Properties predicted by machine learning for known or invented materials (not first-principles results):

Calculations on hexagonal Y3RhPtIn3 in P-6 with ML-DFT-r2SCAN yield a sunlight absorbed by an opaque piece of 38.8 %. With ML-DFT-r2SCAN, we obtain for Mn4Al3Fe3B3Pd24 in P4/n a sunlight absorbed by an opaque piece of 37.8 %.